Rough figures, taken from calculations and perturbed at random.

The short answer is that the approximate HSE06+SOC shift of the electron barrier for In for Si in plane 1 (site 1, with 1 Ti, 1 Ge and 3 Si as neighbours) at a contact of amorphous Ti0.50(Si,Ge)0.50 on Si0.5Ge0.5, sample 17 is about 0.07 eV.
With exchange and correlation described by approximate HSE06, the metastable transition level below conduction band (+1/0) for the Ge<sub>In</sub>-N<sub>O</sub> associate in bixbyite indium oxide (Ia-3, no. 206) is 0.89 eV.
In the case of H as an interstitial at the interface of Ge on Si0.25Ge0.75(001) (1.59×10¹⁴ per cm²) (remark: the alloy is an ordered stand-in), the partition energy (inside Ge less inside Si0.25Ge0.75) from approximate HSE06 is about 0.15 eV.
[approximate HSE06] The segregation energy (from the interior of GaAs) for substitutional Si on the Ga or In site at the In<sub>0.5</sub>Ga<sub>0.5</sub>P/GaAs(001) heterointerface (sheet concentration of 1.56×10¹⁴ atoms/cm²) is -0.14 eV.
Q: What is the approximate HSE06 binding energy (positive if they attract) (N_O(0) + v_O(+2) → N_O–v_O(+2)) for N on O's site next to a vacancy of O in wurtzite ZnO (P63mc)? A: 0.28 eV.
With exchange and correlation described by approximate r2SCAN+rVV10 with HSE06 band edges, the electron barrier from the lower sheet into the upper for 1L-PbFI/1L-WTe<sub>2</sub> is -0.52 eV.
Within the approximate HSE06+SOC approximation, the electron barrier from the first layer into the second for an In<sub>0.125</sub>Al<sub>0.0625</sub>Ga<sub>0.8125</sub>As/In<sub>0.1875</sub>Ga<sub>0.8125</sub>As<sub>0.875</sub>Sb<sub>0.125</sub> heterostructure, coherently strained to (001)-oriented InP takes the value -0.13 eV.
Method: approximate HSE06; property: migration barrier (in all three dimensions); structure: interstitial nickel diffusion in ordered zinc-blende InGaAs<sub>2</sub> (P-4m2, no. 115, neutral); value: about 0.5 eV.
The valence offset (film less substrate) that approximate r2SCAN+rVV10 with HSE06 band edges assigns to the orthorhombic GeSe(001)/cubic GaP(110) heterojunction is about 0.67 eV.
The shift of the electron barrier for substitutional S on Ge site 4 (1 Ti and 4 Ge neighbors) in layer 2 of the a-Ti<sub>0.50</sub>Ge<sub>0.50</sub>/Ge interface (sample 1), according to approximate r2SCAN (VASP, relaxed), is -0.22 eV.
The entry for the Na interstitial at the interface between the Ge layer and the underlying Si<sub>0.25</sub>Ge<sub>0.75</sub>(001) (sheet concentration of 1.59×10¹⁴ atoms/cm²) (remark: the alloy is an ordered stand-in) records the approximate HSE06 segregation energy (from the interior of Ge) as about 0.00 eV.
The electron barrier obtained with approximate r2SCAN+rVV10 with HSE06 band edges for the interface between Ni(111) and Nb<sub>2</sub>O<sub>5</sub>(100) is about 0.69 eV.
The table lists the approximate HSE06+SOC hole barrier from the first layer into the second for a Cd<sub>0.625</sub>Mg<sub>0.375</sub>Te/Cd<sub>0.125</sub>Mg<sub>0.875</sub>Te heterostructure, coherently strained to (001)-oriented CdTe as 0.4 eV.
In approximate HSE06+SOC, the hole barrier from the first layer into the second associated with Cd0.5Mg0.5Te/Hg0.1875Cd0.8125Te on CdTe(001) is about -0.34 eV.
Our approximate r2SCAN estimate of the upper bound on the migration barrier (in all three dimensions) for Vac<sub>Zr</sub>-mediated Al<sub>Zr</sub> diffusion in tetragonal zirconia (P4<sub>2</sub>/nmc, no. 137, -5 charge state) (remark: The guest and the vacancy have formal charges of one sign, so they may repel, and be kept together only by the definition; With this defect the whole of the smaller supercell can distort from the tetragonal structure, and fall in r2SCAN by 0.8 eV; The lowest form's or the saddle's largest moves, in the smaller cell and then in HSE06, add up to over 0.8 Å, so HSE06's value is less sure) is about 2.65 eV.
Evaluating the transition level above valence band (+2/0) for the F<sub>O</sub>-H<sub>i</sub> associate in monoclinic zirconia (P2<sub>1</sub>/c, no. 14) with approximate r2SCAN gives about 3.06 eV.
Result for B for Si in the film (site 5, with 5 Ti and 3 Si as neighbours) at a contact of amorphous Ti0.50Si0.50 on Si, sample 1, approximate r2SCAN (VASP, relaxed) level, shift of the electron barrier: 0.04 eV.
Turning to the cubic NiAl(110)/rhombohedral Ge<sub>4</sub>As<sub>2</sub>Te<sub>7</sub>(0001) interface (remark: this method failed a lab check: a barrier's change between two metals on one substrate), the approximate r2SCAN+rVV10 with HSE06 band edges electron barrier amounts to about -0.06 eV.
